Li2NiF4 (No. 91), at a temperature of 300 K; ML-r2SCAN+U; isotopically pure lattice thermal conductivity: 5.8 W/(m K)